Estimates, from a fitted model

LiLu₀.₉₉Ho₀.₀₁F₄ has a room-temperature ML-estimated refractive index of 1.5. Al₀.₉₂Sc₀.₀₈N (P6₃mc, hexagonal) has a room-temperature ML-estimated refractive index of 2.3.